Calculated results with some random noise added

approximate hybrid DFT (HSE06) gives a N–La defect pair (N_O–La_Hf) in monoclinic hafnium dioxide (No. 14) (remark: La_Hf–N_O(+4) may not be converged; the host may rearrange around La_Hf–N_O(+3); the host may rearrange around La_Hf–N_O(+4)) a transition level above valence band (+4/+3) of 0.94 eV.